According to ML-r²SCAN with HSE06 band edges, the Hf2Ga/H-terminated diamond(111) interface (remark: this method failed a lab check) has an n-SBH of 4.79 eV.
According to ML-r²SCAN with HSE06 band edges, Pt2Te3 on 3C-SiC(001) (remark: this method failed a lab check) has an n-SBH of 0.52 eV.
At the ML-r²SCAN with HSE06 band edges level, the HfB2/AlGaN2(000-1) interface (remark: this method failed a lab check) shows an n-SBH of 1.34 eV.
According to ML-r²SCAN with HSE06 band edges, the Au3Zn/Si(110) interface, with Ge segregation (remark: this method failed a lab check) has an n-SBH of 0.68 eV.
At the ML-r²SCAN with HSE06 band edges level, the Mo3Si/Ge(110) interface (remark: this method failed a lab check) shows an n-SBH of 0.54 eV.
According to ML-r²SCAN with HSE06 band edges, the ZrAl3/AlGaN2(0001) interface (remark: this method failed a lab check) has an n-SBH of 1.26 eV.
According to ML-r²SCAN with HSE06 band edges, W5Si3 on Si(111), with segregated As (remark: this method failed a lab check) has an n-SBH of 0.41 eV.
At the ML-r²SCAN with HSE06 band edges level, the LaIr5/6H-SiC(000-1) interface (remark: this method failed a lab check) shows an n-SBH of 0.84 eV.
According to ML-r²SCAN with HSE06 band edges, the Pb/O-terminated diamond(110) interface (remark: this method failed a lab check) has an n-SBH of 3.70 eV.
According to ML-r²SCAN with HSE06 band edges, ScCu on 4H-SiC(0001) (remark: this method failed a lab check) has an n-SBH of 1.30 eV.
At the ML-r²SCAN with HSE06 band edges level, the Ag3In/ZnSe(001) interface (remark: this method failed a lab check) shows an n-SBH of 1.13 eV.
According to ML-r²SCAN with HSE06 band edges, Cr on Si(110), with segregated O (remark: this method failed a lab check) has an n-SBH of 0.46 eV.
At the ML-r²SCAN with HSE06 band edges level, the Nb3Ga/3C-SiC(001) interface (remark: this method failed a lab check) shows an n-SBH of 0.40 eV.
According to ML-r²SCAN with HSE06 band edges, the TiSb/diamond(001) interface (remark: this method failed a lab check) has an n-SBH of 3.87 eV.
At the ML-r²SCAN with HSE06 band edges level, the YRh5/ZnO(0001) interface (remark: this method failed a lab check) shows an n-SBH of -0.42 eV.
At the ML-r²SCAN with HSE06 band edges level, Sc5Pb3 on diamond(110) (remark: this method failed a lab check) shows an n-SBH of 4.22 eV.
At the ML-r²SCAN with HSE06 band edges level, the MoNi4/ZnO(0001) interface (remark: this method failed a lab check) shows an n-SBH of 0.33 eV.
At the ML-r²SCAN with HSE06 band edges level, the CaAl2/diamond(001) interface (remark: this method failed a lab check) shows an n-SBH of 4.32 eV.
At the ML-r²SCAN with HSE06 band edges level, the Fe3Si/GaAs(001) interface (remark: this method failed a lab check) shows an n-SBH of 0.60 eV.
At the ML-r²SCAN with HSE06 band edges level, the ScPd3/AlGaSb2(001) interface (remark: this method failed a lab check) shows an n-SBH of 0.44 eV.
At the ML-r²SCAN with HSE06 band edges level, the YNi5/GaAs(001) interface (remark: this method failed a lab check) shows an n-SBH of 0.46 eV.
At the ML-r²SCAN with HSE06 band edges level, Ni2In on N-terminated diamond(110) (remark: this method failed a lab check) shows an n-SBH of 2.47 eV.
At the ML-r²SCAN with HSE06 band edges level, the Ta2Ni/ZnO(000-1) interface (remark: this method failed a lab check) shows an n-SBH of 0.09 eV.
According to ML-r²SCAN with HSE06 band edges, the ScGa/CdTe(001) interface (remark: this method failed a lab check) has an n-SBH of 0.31 eV.
At the ML-r²SCAN with HSE06 band edges level, the NbGe2/CdSe(0001) interface (remark: this method failed a lab check) shows an n-SBH of -0.24 eV.
At the ML-r²SCAN with HSE06 band edges level, the Co3B/SiGe(110) interface (remark: this method failed a lab check) shows an n-SBH of 0.66 eV.
At the ML-r²SCAN with HSE06 band edges level, the YSn3/Ge(111) interface (remark: this method failed a lab check) shows an n-SBH of 0.39 eV.
At the ML-r²SCAN with HSE06 band edges level, the ZrRh3/β-Ga2O3(100) interface (remark: this method failed a lab check) shows an n-SBH of 0.36 eV.
At the ML-r²SCAN with HSE06 band edges level, the ScAl3/ZnO(000-1) interface (remark: this method failed a lab check) shows an n-SBH of -0.13 eV.
According to ML-r²SCAN with HSE06 band edges, the Ta2Ni/InAlAs2(110) interface (remark: this method failed a lab check) has an n-SBH of 0.50 eV.
According to ML-r²SCAN with HSE06 band edges, the Ta3B4/H-terminated diamond(001) interface (remark: this method failed a lab check) has an n-SBH of 4.91 eV.
According to ML-r²SCAN with HSE06 band edges, the Sc2Pt/AlAs(001) interface (remark: this method failed a lab check) has an n-SBH of 0.52 eV.